rhombohedral CaSnO₃ (calcium stannate) (No. 161), Ca–Sn antisite pair, charge: 0; ML-DFT (r2SCAN); close anti-site pair energy 2.12 eV
triclinic Sr₂Y₃Al₁₃O₂₆ (No. 2), Al–Y antisite pair, charge: 0; ML-DFT (r2SCAN); close anti-site pair energy 2.39 eV
La5Ag2Al (I4/mcm), La and Al on each other's sites, charge: 0; ML-DFT (r2SCAN); close anti-site pair energy 1.08 eV
tetragonal Ca₂MgZnBi₄ (No. 119), Mg–Zn antisite pair, charge: 0; ML-r2SCAN+rVV10; close anti-site pair energy 0.11 eV
InGa3P4 (P-43m), Ga and In on each other's sites, charge: 0; ML-DFT (r2SCAN); close anti-site pair energy -0.14 eV
rhombohedral Li₆Ir₂Zn (No. 160), Zn–Ir antisite pair, charge: 0; ML-DFT (r2SCAN); close anti-site pair energy 0.10 eV
K2NiVS4 (Fddd), K and S on each other's sites, charge: 0; ML-r2SCAN+rVV10; close anti-site pair energy 3.82 eV
orthorhombic MoRuB (No. 62), Ru–Mo antisite pair, charge: 0; ML-DFT (r2SCAN); close anti-site pair energy 1.15 eV
tetragonal La₂ZrIn₉ (No. 123), Zr–La antisite pair, charge: 0; ML-DFT (r2SCAN); close anti-site pair energy 0.25 eV
monoclinic Ti₂Ta₅ (No. 12), Ta–Ti antisite pair, charge: 0; ML-DFT (r2SCAN); close anti-site pair energy -0.02 eV
LiPmSmZn (P4mm), Pm and Sm on each other's sites, charge: 0; ML-DFT (r2SCAN); close anti-site pair energy -0.08 eV
Ti8Mo2Ir (C2/m), Mo and Ti on each other's sites, charge: 0; ML-DFT (r2SCAN); close anti-site pair energy -0.15 eV
cubic MnGe (manganese monogermanide) (No. 198), Mn–Ge antisite pair, charge: 0; ML-DFT (r2SCAN); close anti-site pair energy 1.77 eV
monoclinic Mg₂Pd₂Br₃F₉ (No. 12), Mg–Pd antisite pair, charge: 0; ML-DFT (r2SCAN); close anti-site pair energy 0.95 eV
Fe5Pt (Cmmm), Fe and Pt on each other's sites, charge: 0; ML-DFT (r2SCAN); close anti-site pair energy 0.12 eV
tetragonal Ba₃Y₂Mn₂As₂O₅ (No. 139), Mn–Y antisite pair, charge: 0; ML-DFT (r2SCAN); close anti-site pair energy 2.83 eV